Surrogate-model predictions

We ran ML-HSE06 on Bi on the Si site paired with a Bi atom occupying a Si site in 4H-SiC (space group P63mc) (remark: shallow levels aren't counted) and found that its transition level below conduction band (+2/0) is 1.21 eV.